Q: What does ML-r2SCAN+rVV10 give for bilayer VS2Cl2 (remark: this method failed a lab check)?
A: The work of adhesion is 0.22 J/m^2.

Task: estimate the ML-r2SCAN+rVV10 result for BL ZrTiSe4 (remark: this method failed a lab check).
Answer: work of adhesion 0.31 J/m^2

Q: What does ML-r2SCAN+rVV10 give for BL NbNiTe5 (remark: this method failed a lab check)?
A: The work of adhesion is 0.35 J/m^2.

Task: estimate the ML-r2SCAN+rVV10 result for bilayer Hf2GeTe2 (remark: this method failed a lab check).
Answer: work of adhesion 0.37 J/m^2